Ga2AlCrS6 [C2/c], (3 1 -2) facet / ML-r2SCAN+rVV10 / ionization energy 6.26 eV
Sb3O6N [Pa-3], (1 0 0) facet / ML-DFT-r2SCAN / ionization energy 6.42 eV
CsAgMgS2 [I-4m2], (0 0 1) facet / ML-DFT-r2SCAN / ionization energy 2.31 eV
YMn2GaZr2N6 [Cm], (010) surface / ML-DFT-r2SCAN / ionization energy 3.66 eV
Ca2PtO4 [I4_1/acd], (0 0 1) facet / ML-DFT-r2SCAN / ionization energy 3.66 eV
P2O5 [C2], (0 1 0) facet / ML-DFT-r2SCAN / ionization energy 9.86 eV
Y6O13 [Imm2], (110) surface / ML-r2SCAN+rVV10 / ionization energy 5.14 eV
KNaThCl6 [P-31c], (10-12) facet / ML-r2SCAN+rVV10 / ionization energy 7.63 eV
RbSc(CO3)2 [C2/c], (1 0 -1) facet / ML-DFT-r2SCAN / ionization energy 6.44 eV
Sr2MoO5 [Pnma], (001) surface / ML-r2SCAN+rVV10 / ionization energy 4.41 eV
Cs2MgSnO4 [I-42m], (1 1 0) facet / ML-r2SCAN+rVV10 / ionization energy 3.73 eV
Ga4WO6Se2 [Pm], (100) surface / ML-DFT-r2SCAN / ionization energy 5.49 eV